1L-HfSe₂ supported on ZrC(100) by ML-r²SCAN+rVV10 with HSE06 band edges (remark: this method failed a lab check) => n-SBH 0.17 eV
EuOBr (space group P4/nmm) by ML-PBEsol+U (remark: without LO-TO splitting) => highest phonon wavenumber at q = 0 (without LO–TO splitting) 475 cm⁻¹
Ba₀.₅Pb₀.₅Hf₀.₇₅Ge₀.₂₅O₃/CaSnO₃ heterostructure grown on La₀.₅Bi₀.₅Al₀.₅Sc₀.₅O₃(001) by an ML model of a dielectric-dependent hybrid + spin-orbit coupling (remark: this method failed a lab check) => E_c(second layer) - E_c(first layer) -0.23 eV
Si₁₉.₂Al₁₁.₉La₅.₁O₆₃.₈ glass by ML-r²SCAN (remark: a learned potential made the glass) => E_form -3.10 eV/atom
Si₄B₁₂O₁₃ (space group Pnna) by ML-r²SCAN => predicted E_g 2.26 eV
Pnma CaTiO3(010) on F-43m GaAs(100) by ML-r²SCAN+rVV10 with HSE06 band edges => E_v(film) - E_v(substrate) -2.97 eV
Y₂Sc₄Al₂Ir₃ (space group Cmcm) by ML-r²SCAN => modulus of elasticity in shear 34.7 GPa
Ac2CoO4 (space group I4/mmm) by ML-r²SCAN => E_f -2.92 eV/atom
K₃Li₃TcGe₃F₂₄ (space group Cc) by ML-HSE06 => predicted E_g 3.17 eV
BaZr₄(PO₄)₆ (space group R-3), Pᵢ by ML-r²SCAN with HSE06 band edges (remark: further charges may be stable) => (0/+1) thermodynamic transition level above the valence band edge 4.91 eV
In2WO6 (space group P2/c) by ML-r²SCAN => modulus of elasticity in shear 71 GPa
FrCsZn2F6 (space group R3m) by ML-r²SCAN => static k value 8.6
cadmium sulphide (space group P6₃mc), Cl(S) by ML-r²SCAN+rVV10 with HSE06 band edges (remark: further charges may be stable) => (0/+1) thermodynamic transition level above the valence band edge 2.18 eV
amorphous La44Sb42Ta14 oxynitride with 20% N by an ML model of a learned potential => density 5.95 g/cc
ordered In₀.₅Ga₁.₅O₃ (space group R-3) by ML-r²SCAN => static k value 13.7
amorphous Mo68Co32 by ML-r²SCAN (remark: a learned potential made the glass; the modulus is about 15% above a fully relaxed glass's) => Young's modulus 170 GPa
Hf₁₇.₇Si₇.₇Ti₄.₇Zr₃.₃O₆₆.₇ glass by ML-r²SCAN+rVV10 (remark: a learned potential made the glass) => density 6.62 g/cc
ZnPtTeO₆ (space group P-31c) by ML-r²SCAN+rVV10 => modulus of elasticity in shear 65 GPa
Si(001)/WRh₃ interface, with interfacial Ge by ML-r²SCAN with HSE06 band edges (remark: this method failed a lab check) => n-SBH 0.63 eV
In₂U₃Br₉ (space group C2/m), Va(Br), in the growth that favours it most by ML-r²SCAN+rVV10 with HSE06 band edges (remark: further charges may be stable) => E_form (E_F at midgap) 1.61 eV
Ca₃P₄ (space group Fdd2), Va(P), in the growth that favours it most by ML-r²SCAN+rVV10 with HSE06 band edges (remark: further charges may be stable) => E_form (E_F at midgap) 1.01 eV
Ba18NiTi8O36 (space group Fmmm) by ML-r²SCAN (remark: without LO-TO splitting) => highest phonon wavenumber at q = 0 (without LO–TO splitting) 770 cm⁻¹
In₀.₃₇₅Ga₀.₆₂₅Sb/In₀.₃₇₅Al₀.₆₂₅Sb heterostructure grown on Ge(110) by ML-HSE06 + spin-orbit coupling (remark: this method failed a lab check) => E_v(first layer) - E_v(second layer) 0.29 eV
FeCo(110) [Pm-3m] contact on MgSe(100) [Fm-3m] by ML-r²SCAN+rVV10 with HSE06 band edges (remark: this method failed a lab check) => n-SBH 0.17 eV
Ta₁₇.₄Zr₈.₅Ti₄.₆O₆₉.₆ glass by ML-r²SCAN with HSE06's shift (remark: a learned potential made the glass; this method failed a lab check) => predicted E_g (Tauc) 4.49 eV
Y7Sb3S6 (space group C2/m) by ML-HSE06 => predicted E_g 0.29 eV
amorphous In₀.₇Y₀.₃O₁.₅/Si insulator-semiconductor interface by ML-r²SCAN with hybrid band edges (remark: a learned potential made the glass; this method failed a lab check) => conduction band offset (CBO, the insulator relative to the semiconductor) -0.82 eV
Ta₄Al₄Ga₂Ni₃W₂ (space group P3m1) by ML-r²SCAN => predicted E_g 0.00 eV
MoP(10-10) [P-6m2]/KAs(001) [P2₁2₁2₁] by ML-r²SCAN+rVV10 (remark: this method failed a lab check) => ideal work of separation (W_sep) 0.68 J/m2
Lu(10-11) [P6₃/mmc]/BaSnO₃(110) [Pm-3m] by ML-r²SCAN+rVV10 (remark: this method failed a lab check) => ideal work of separation (W_sep) 4.72 J/m2
Ca₁₆NiSe₁₀S₅ (space group Im-3m) by ML-r²SCAN => modulus of elasticity in shear 38.5 GPa
Th₃N₄(0001) [R-3m]/GaF₃(10-14) [R-3c] heterostructure by ML-r²SCAN+rVV10 with HSE06 band edges => E_v(film) - E_v(substrate) 5.71 eV